{"compound": "Ni/SiGe (001) Schottky junction", "method": "ML-r²SCAN with HSE06 band edges", "remark": "this method failed a lab check", "electron barrier [eV]": 0.70}
{"compound": "zincospiroffite (Zn₂Te₃O₈)", "system": "N_O center", "method": "ML-r²SCAN with HSE06 band edges", "remark": "further charges may be stable", "transition level above valence band (0/-1) [eV]": 1.43}
{"compound": "trigonal AlCu₆Y₂", "space_group": "P3̄m1, no. 164", "method": "ML-r²SCAN", "plasma frequency [eV]": 4.51}
{"compound": "(110) tetragonal Cu₄LaAs₃ surface", "space_group": "P4/mmm, no. 123", "method": "ML-RPBE", "adsorption energy of S by RPBE [eV]": -0.88}
{"compound": "orthorhombic ReAgCsCl₆", "space_group": "Pmn2₁, no. 31", "method": "ML-r²SCAN+rVV10", "estimated band gap [eV]": 1.66}
{"compound": "Zr2V3Ni", "space_group": "P63/mmc", "system": "(21-30) surface", "method": "ML-r²SCAN", "work function [eV]": 3.63}
{"compound": "orthorhombic U₂Mg₃Ca₃O₁₂", "space_group": "C222₁, no. 20", "method": "ML-r²SCAN", "static permittivity": 14.6}
{"compound": "RbBF4", "space_group": "Pnma", "system": "interstitial F", "method": "ML-r²SCAN with HSE06 band edges", "remark": "further charges may be stable", "transition level above valence band (0/-1) [eV]": 3.57}
{"compound": "PbFCl-type LaSF (001) on InSe (0001) [P6₃/mmc]", "method": "ML-r²SCAN+rVV10 with HSE06 band edges", "valence offset (film less substrate) [eV]": -1.19}
{"compound": "amorphous SiO₂/HfO₂ with a mixed-oxide dipole layer (75% Al, 25% Pb)", "method": "ML-r²SCAN", "remark": "a learned potential made the glass; this method failed a lab check; the HfO2 is largely crystalline", "threshold shift [V]": -0.209}
{"compound": "(100) monoclinic MgSr₂Li₄Ge₂N₆ surface", "space_group": "C2/m, no. 12", "system": "from the bulk band edges", "method": "ML-r²SCAN", "ionization potential [eV]": 3.07}
{"compound": "Pd2AuGa4", "space_group": "C2/m", "method": "ML-r²SCAN", "bulk modulus [GPa]": 109}
{"compound": "monoclinic Zn₅AuMg₆", "space_group": "P2/m, no. 10", "method": "ML-r²SCAN", "shear modulus [GPa]": 26.6}
{"compound": "(110) monoclinic AgCu₃P₈ surface", "space_group": "P2₁, no. 4", "system": "from the bulk band edges", "method": "ML-r²SCAN+rVV10", "ionization potential [eV]": 5.14}
{"compound": "amorphous (SiO2)0.795(La2O3)0.08(P2O5)0.057(CaO)0.068", "method": "ML-r²SCAN+rVV10", "remark": "a learned potential made the glass", "density [g/cm³]": 2.97}
{"compound": "hexagonal rhodium (Rh)", "space_group": "P6₃/mmc, no. 194", "system": "isolated Ti impurity", "method": "ML-r²SCAN", "heat of solution from its element [eV]": -2.66}
{"compound": "aluminum (Al)", "system": "isolated Ga impurity", "method": "ML-r²SCAN", "heat of solution from its element [eV]": 0.30}
{"compound": "YAsO4", "space_group": "I41/amd", "system": "Y migration by the vacancy mechanism, charge: 3, path: the easiest", "method": "ML-HSE06 on a learned potential's paths", "migration barrier [eV]": 2.35}
{"compound": "La3In on 4H-SiC(0001)", "method": "ML-r²SCAN with HSE06 band edges", "remark": "this method failed a lab check", "electron barrier [eV]": 1.09}
{"compound": "monoclinic HfCsO₂F", "space_group": "P2/m, no. 10", "system": "Sn_Hf center", "method": "an ML model of the study of a defect (r²SCAN+rVV10, against HSE06's band edges)", "remark": "further charges may be stable", "defect's formation energy in mid-gap, under the growth that favours it [eV]": 0.70}
{"compound": "Cu2Al2O5", "space_group": "Ima2", "system": "Al on Cu's site, in the growth that favours it most", "method": "ML-r²SCAN with HSE06 band edges", "remark": "further charges may be stable", "formation energy with Fermi level in mid gap [eV]": 1.70}
{"compound": "tetragonal Ba₄As₂Te", "space_group": "P4̄, no. 81", "method": "ML-HSE", "energy of formation [eV per atom]": -1.51}
{"compound": "rhombohedral FeBi₃Te₆", "space_group": "R3m, no. 160", "method": "ML-r²SCAN+rVV10", "mean lattice thermal conductivity with one isotope of each element at 300 K by the Boltzmann equation in r2SCAN [W/(m K)]": 1.11}
{"compound": "Cu (111) in contact with fluorite-structured CaF₂ (111)", "method": "ML-r²SCAN+rVV10 with HSE06 band edges", "electron barrier [eV]": 3.99}
{"compound": "aluminum silicon oxynitride glass (Al₀.₆₅Si₀.₃₅O₁.₀₂N₀.₄₃₇)", "method": "ML-r²SCAN with HSE06's shift", "remark": "a learned potential made the glass; this method failed a lab check", "estimated Tauc gap [eV]": 5.17}
{"compound": "trigonal Al₃TaY₂C₂₆", "space_group": "P3, no. 143", "method": "ML-r²SCAN", "bulk modulus [GPa]": 118}
{"compound": "Se₀.₅₃Te₀.₂₃Mg₀.₁₇Ga₀.₀₇ glass", "method": "ML-r²SCAN with HSE06's shift", "remark": "a learned potential made the glass; this method failed a lab check", "estimated Tauc gap [eV]": 1.17}
{"compound": "monoclinic MgPbNa₂O₄", "space_group": "P2/m, no. 10", "system": "temperature: 300", "method": "ML-r²SCAN", "mean lattice thermal conductivity with one isotope of each element at 300 K by the Boltzmann equation in r2SCAN [W/(m K)]": 6.1}
{"compound": "trigonal SnCu₂CaS₄", "space_group": "P3₁21, no. 152", "system": "C_S center", "method": "ML-HSE", "remark": "further charges may be stable", "transition level above valence band (0/-1) [eV]": 0.83}
{"compound": "Si2GeC3", "space_group": "P-4", "system": "at 300 K", "method": "ML-r²SCAN", "isotopically pure lattice thermal conductivity [W/(m K)]": 233}
{"compound": "Ca4Ac2SbAsO12", "space_group": "P21/c", "method": "ML-r²SCAN", "static permittivity": 19.7}
{"compound": "Pm-3m PrCd(110) on Pm-3m LaAlO3(110), fit 2", "method": "ML-r²SCAN+rVV10", "remark": "this method failed a lab check", "work of separation [J/m²]": 1.73}